Surrogate-model predictions

According to ML-r2SCAN+rVV10, hexagonal NbAu2(10-10) with a cubic NbN(100) overlayer has a work of separation per unit area of 2.98 J m-2.

According to ML-r2SCAN+rVV10, hexagonal Ru(0001) with a hexagonal MoP(0001) overlayer has a work of separation per unit area of 5.63 J m-2.

According to ML-r2SCAN+rVV10, a film of Ta(110) on SnO2(110) (remark: this method failed a lab check: a work of adhesion's change between two substrates) has an interface separation energy of 3.25 J m-2.

According to ML-r2SCAN+rVV10, cubic Rb2SnCl6(110) with a cubic Ni(110) overlayer (remark: this method failed a lab check: work of separation) has a work of separation per unit area of 1.31 J m-2.

According to ML-r2SCAN+rVV10, rhombohedral CaCN2(01-12) with an orthorhombic Hf3AlN(021) overlayer (remark: this method failed a lab check: work of separation) has a work of separation per unit area of 1.05 J m-2.

At the ML-r2SCAN+rVV10 level, cubic ScB12(111) with a TaN(10-10) [P-62m] overlayer shows a work of separation per unit area of 5.36 J m-2.

According to ML-r2SCAN+rVV10, Fm-3m NbC(100) on I-42d SiO2(110) (remark: this method failed a lab check: work of separation) has a work of separation per unit area of 1.3 J m-2.

At the ML-r2SCAN+rVV10 level, cubic LuMg(111) with a tetragonal Ti5Se4(110) overlayer shows a work of separation per unit area of 1.52 J m-2.

According to ML-r2SCAN+rVV10, cubic NbIr3(110) with a hexagonal YSi2(10-11) overlayer has a work of separation per unit area of 4.31 J m-2.

According to ML-r2SCAN+rVV10, orthorhombic Sb2S3(100) with a cubic KI(100) overlayer has a work of separation per unit area of 0.21 J m-2.

At the ML-r2SCAN+rVV10 level, tetragonal PbTiO3(210) with a tetragonal ZrS(001) overlayer (remark: this method failed a lab check: work of separation) shows a work of separation per unit area of 1.19 J m-2.

At the ML-r2SCAN+rVV10 level, rhombohedral YOF(01-12) with a cubic Au(111) overlayer (remark: this method failed a lab check: work of separation) shows a work of separation per unit area of 0.61 J m-2.